Machine-learning estimates, not calculations

| formula | method | remark | work of separation [J/m2] |
|---|---|---|---|
| Fm-3m ErAs(100) on Pa-3 CuS2(100) | estimated r2SCAN+rVV10 | - | 1.1 |
| Ni(111)/CaTiO₃(001) interface | estimated r2SCAN+rVV10 | this method failed a lab check: a work of adhesion's change between two substrates | 1.3 |
| F-43m SiGe(110) on R-3m CuInO2(11-20) | estimated r2SCAN+rVV10 | - | 2.1 |
| Pm3̄m LaPd₃(111)/P6₃/mmc Cr₂AlC(0001) interface | estimated r2SCAN+rVV10 | - | 3.2 |
| I4/mmm Ba₂HfS₄(001)/I4̄ Cu₂ZnSnS₄(001) interface | estimated r2SCAN+rVV10 | - | 0.7 |
| Pm3̄n W(110)/Fm3̄m AcH₂(110) interface | estimated r2SCAN+rVV10 | - | 2.2 |
| Pm3̄m TmIn₃(111)/Fm3̄m DyH₂(111) interface | estimated r2SCAN+rVV10 | - | 1.6 |
| P21/c Ba2Bi2O5(100) on Pmc21 AlGaN2(110) [wurtzite (10-10)] | estimated r2SCAN+rVV10 | - | 0.9 |
| Pm3̄n Nb₃Sn(100)/Pnma SrNbO₃(101) interface | estimated r2SCAN+rVV10 | - | 2.5 |
| Mg(0001)/Ta-terminated tungsten carbide-type TaN(0001) interface | estimated r2SCAN+rVV10 | this method has passed no lab check, and failed one on pairs that react | 2.9 |
| Cmcm FeAl₆(100)/I4₁md TaAs(001) interface | estimated r2SCAN+rVV10 | - | 3.9 |
| P6̄m2 WC(101̄0)/Pm3̄m HfIr₃(111) interface | estimated r2SCAN+rVV10 | - | 5.1 |
| P6₃/mmc NbSe₂(0001)/Fm3̄m Ir(110) interface | estimated r2SCAN+rVV10 | - | 2.1 |
| P6₃/mmc Ta₄AlC₃(0001)/R3̄ La₄Ti₃O₁₂(011̄2) interface | estimated r2SCAN+rVV10 | this method failed a lab check: work of separation | 1.5 |
| P4₁32 Ta₃Al₂C(100)/Fm3̄m MgS(100) interface | estimated r2SCAN+rVV10 | this method failed a lab check: work of separation | 1.3 |
| P4/mmm CoPt(100)/I4̄2d CuGaSe₂(103) interface | estimated r2SCAN+rVV10 | this method failed a lab check: work of separation | 2.3 |